Learned estimates of DFT results for known or invented materials

We ran ML-r2SCAN+rVV10 on hexagonal Ti3Se4(10-10) deposited on cubic TiNiSn(110) (remark: this method failed a lab check) and found that its work of separation is 1.82 J/m².
When the H_i defect in Sc3IrO6 (R-3, no. 148) is calculated with an ML model of the study of a defect (r2SCAN, against HSE06's band edges) (remark: further charges may be stable), the defect's formation energy in mid-gap, under the growth that favours it is 2.03 eV.